Ru on diamond(001)
functional: ML-r2SCAN with HSE06 band edges
remark: this method failed a lab check
electron barrier: 4.39 eV

In0.5625Ga0.4375As0.4375P0.5625/In0.3125Al0.6875As0.8125P0.1875 heterostructure, pseudomorphic on AlAs0.5625P0.4375(001)
functional: ML-HSE06 + SOC
remark: this method failed a lab check
hole barrier from the first layer into the second: 0.20 eV

crystalline Ag3Pt gate on amorphous HfO2
functional: ML-r²SCAN
remark: a learned potential made the glass; this method failed a lab check
effective work function: 4.68 eV

K15As2P3S15 (P2, No. 3)
functional: ML-HSE
estimated band gap: 2.46 eV

Se0.93W0.07 glass
functional: ML-r2SCAN+rVV10
remark: a learned potential made the glass
formation energy: -0.01 eV/atom

CaAl2SiO6 (C2, No. 5)
functional: ML-r²SCAN
remark: without LO-TO splitting
highest zone-center phonon frequency: 984 cm⁻¹

Ca(111) on MoSi-ended Mo3Si(001) (A15 structure)
functional: ML-r2SCAN+rVV10
remark: this method failed a lab check
work of separation: 2.27 J/m²

Ca16Mg3MnRh4(100) surface (C2/c, No. 15)
functional: ML-r²SCAN
surface energy: 0.60 J/m²

Zn2CdSiS4 (Pmn21, No. 31), neutral S monovacancy, under sulfur-rich conditions
functional: ML-r²SCAN
formation energy: 3.10 eV

SrRh2Cu (P-6, No. 174)
functional: ML-r²SCAN
bulk modulus: 97 GPa

C11H8N2 (P-1)
functional: ML-r²SCAN
mean linear thermal expansion at 300 K: 21.6 ppm/K

Zn8(SO)(O2)7(21-31) surface (R3, No. 146)
functional: ML-r²SCAN
ionization potential: 5.99 eV

Hf0.55Ca0.45O1.55 glass
functional: ML-r2SCAN+rVV10
remark: a learned potential made the glass
density: 6.67 g/cm³

MnGe2I6 (P-31m)
functional: ML-r2SCAN+rVV10
hole mass: 1.36 m_e

La3ScO6 (R-3), O migration by the vacancy mechanism, charge: -2, path: the easiest
functional: ML-r2SCAN on a learned potential's paths
migration barrier: 0.69 eV

SrLaGa3O7 (Cmm2, No. 35), at T = 300 K
functional: ML-r²SCAN
isotopically pure lattice thermal conductivity: 1.47 W/(m K)

AlMnIrSi2 (I-4m2, No. 119)
functional: ML-HSE
estimated band gap: 0.00 eV

Ba3Mo2O9 (Pba2, No. 32)
functional: ML-r2SCAN+rVV10
mean electron effective mass: 4.2 electron masses

AgScV2Te4 (Pmna, No. 53), vanadium monovacancy
functional: ML-DD-RSH-CAM
remark: further charges may be stable
transition level above valence band (0/-1): 0.21 eV

crystalline Ta3Mo on amorphous Al2O3 with 4.5 O/nm² between them
functional: ML-r²SCAN
remark: a learned potential made the glass; this method failed a lab check
effective work function: 4.14 eV

Mg6SeS5 (C2/m), N on Se's site
functional: ML-HSE
remark: further charges may be stable
transition level above valence band (0/-1): 0.48 eV

NbTc4Ge2 (P42/mnm)
functional: ML-r²SCAN
bulk modulus: 244 GPa

layered perovskite Ag2La2Ti3O10
functional: ML-r²SCAN
remark: without LO-TO splitting
highest zone-center phonon frequency: 860 cm⁻¹

aluminum magnesium oxynitride glass (Mg/(Al+Mg) = 0.43, N/(N+O) = 0.09)
functional: ML-r2SCAN+rVV10
remark: a learned potential made the glass
formation energy: -2.91 eV/atom

Si0.48Se0.31Te0.21 glass
functional: ML-r2SCAN+rVV10
remark: a learned potential made the glass
density: 3.58 g/cm³

Fr2SnCl4F2 (P21)
functional: ML-r2SCAN+rVV10
mean electron effective mass: 0.67 electron masses

Mg5TiIn2 (P-6m2)
functional: ML-r²SCAN
plasma frequency: 3.05 eV

KLaO2 (P63/mmc, No. 194)
functional: ML-GW (G0W0@r2SCAN)
estimated band gap: 5.90 eV

Ba3ZrO5 (P63/mmc, No. 194)
functional: ML-r²SCAN
electronic permittivity: 3.97

In0.1875Al0.8125As0.625P0.375/In0.1875Al0.3125Ga0.5As heterostructure, pseudomorphic on GaAs(001)
functional: ML-HSE06 + SOC
remark: this method failed a lab check
electron barrier from the first layer into the second: 0.05 eV

Ag2Ni (P4/mmm, No. 123)
functional: ML-r²SCAN
resistivity at 300 K: 3.83 μΩ cm

B0.73Y0.14Si0.13O1.57 glass
functional: ML-r2SCAN+rVV10
remark: a learned potential made the glass
density: 2.60 g/cm³